Machine-learning estimates, not calculations

formula & space group & system & functional & migration energy [eV] \\
\hline
YOF & R-3m & sodium migration by the interstitial mechanism, rhombohedral, charge +1 & surrogate r2SCAN & 1.93 \\